Surrogate-model predictions

ML-estimated HSE06 run on HfO2 [Pca21], Sc substituting for Hf next to interstitial Ni (remark: shallow levels aren't counted) finished: ε(-1/-2) above the valence band maximum = 5.51 eV
surrogate HSE06 run on θ-Al2O3 [C2/m], H at an interstitial site and P at a site normally held by Al on neighbouring sites (remark: shallow levels aren't counted) finished: transition level above valence band (+1/-1) = 5.12 eV